Values estimated by a neural network for possibly hypothetical materials:

ML-DFT (r2SCAN) run on V10NbSi3C (P-62m) finished: density of states at the Fermi level = 0.63 per eV per atom
ML-DFT (PBEsol) run on dimagnesium carbide (R-3m) finished: density of states at the Fermi level = 0.246 per eV per atom
ML-r²SCAN+rVV10 run on MnInSb3Ru (R32) finished: density of states at the Fermi level = 0.392 per eV per atom
ML-DFT (r2SCAN) run on Pd8Pt2Al (C2/m) finished: density of states at the Fermi level = 1.25 per eV per atom
ML-DFT (r2SCAN) run on Ca2Co4Ge4Pd3Pt2 (Cmmm) finished: density of states at the Fermi level = 0.367 per eV per atom
ML-DFT (r2SCAN) run on La2Au2In (Imm2) finished: density of states at the Fermi level = 0.81 per eV per atom
ML-DFT (r2SCAN) run on Sn13Pd3 (Amm2) finished: density of states at the Fermi level = 0.406 per eV per atom
ML-DFT (r2SCAN) run on Au4Pd4InNb2Y (P63/mmc) finished: density of states at the Fermi level = 0.543 per eV per atom